Surrogate-model predictions

Within surrogate hybrid DFT (HSE06), Liᵢ–Cuᵢ in monoclinic hafnium dioxide (remark: shallow levels aren't counted) is found to have a transition level above valence band (0/-2) of 5.6 eV.